A machine-learned model estimated all of the following values to approximate the stated functional; they are not calculations or measurements. Some random noise has been added.

For the binding energy (cost of moving the two defects far apart, all species neutral) for the nearest-neighbour pair of substitutional Br on the O site and Mo at a site normally held by Al in Al2O3 (R-3c), the surrogate HSE06 value is about 0.7 eV.
At the surrogate HSE06 level, the binding energy (drop in energy from two distant neutral defects to one neutral pair) for one W atom in an interstitial position adjacent to the Li interstitial in Ge is about 0.6 eV.
The table lists the surrogate r2SCAN impurity-modified work of separation for TaN(11-20) (ε-TaN structure) coated with Ru(0001), with 4.8 atoms of C per square nanometre at the boundary (remark: not checked against measurements) as about 1.60 J/m2.
For a vacancy left by a missing N atom as a nearest neighbour of Zr at an interstitial site in bulk hexagonal BN, the surrogate HSE06 pair binding strength (energy by which the neutral pair lies below its separate neutral constituents) is 3.52 eV.
Applied to a cluster of four Sb substituted next to a vacancy in germanium after capturing the Fe interstitial, surrogate HSE06 gives the attachment energy (one extra neutral interstitial joining a neutral cluster, positive if bound) as 1.9 eV.
Surrogate HSE06 puts the defect-defect binding energy for one Fe atom in place of a host Mo atom next to an added Ta atom on top of the layer in monolayer MoS2 (remark: all defects neutral) at 3.5 eV.
Estimated trap binding energy (last interstitial only, all species neutral, positive if trapped) for the complex formed when a single Al interstitial joins a vacant site bordered by four P in substitutional positions in silicon (surrogate HSE06): 4.44 eV.
The surrogate HSE06 result for the association energy (energy released on pairing, with all species neutral) of SiGe with the La-on-Si substitution sitting right next to substitutional Zn on the Ge site is 1.8 eV.
The surrogate HSE06 prediction for the neutral complex binding energy of Te occupying one Si site directly beside an interstitial Zn atom in silicon is about 0.34 eV.
As for Ba at a site normally held by In with the Zn_In substitutional defect as its nearest neighbour in InP (F-43m), the binding energy (energy released when two neutral defects form a neutral pair) with surrogate HSE06 comes out at 0.7 eV.
Property: segregation energy (best interface site versus semiconductor bulk, negative values favour pile-up); system: an interface between Zr5Ge3 (Mn5Si3 type) and SiGe(110) containing N on the Si sublattice (remark: an idealized interface); surrogate r2SCAN value: about -4.3 eV.
Property: segregation energy (dopant energy at the best interface site minus that inside the semiconductor); system: one Mn atom in an interstitial position at the interface between ErAs (rock salt) and Si(001) (remark: an idealized interface); surrogate r2SCAN value: -1.6 eV.
Note on CdTe (F-43m) with Au substituting for Cd sitting right next to the Si_Te substitutional defect: pair stabilization energy (energy saved by combining two neutral defects into a neutral complex) with surrogate HSE06 is 0.3 eV.
For the relaxed adhesion energy (work per area to split the interface, minimized over which surface keeps the impurity) of the Au(001)-on-CrB-type TaB(101) interface carrying F impurities at 3.8e14 cm⁻² (remark: this method has passed no lab check, and failed one on pairs that react), surrogate r2SCAN+rVV10 yields 1.9 J/m².
Surrogate HSE06 | germanium containing a single Au interstitial and Al at an interstitial site as nearest neighbours | complex binding energy (sum of the two neutral formation energies minus that of the neutral pair) | 1.70 eV
Surrogate r2SCAN interfacial segregation energy (energy at the preferred interface site, taking the semiconductor interior as zero) for Zn occupying one Si site at the interface of Si(001) with an overlayer of Nb3Pt (relaxed from COD 1538015) (remark: an idealized interface): -2.2 eV.
Question: For an interstitial Na atom where Sn (white tin) meets Ge(001) (remark: an idealized interface), what is the minimum segregation energy (interface minus semiconductor interior, at the most favourable site) in surrogate r2SCAN? Answer: about -1.6 eV.
The short answer is that the surrogate r2SCAN segregation energy per atom (most stable interface position minus a position inside the semiconductor) for the Co interstitial at an interface site in the Pb/Si(111) stack (remark: an idealized interface) is about -1.0 eV.
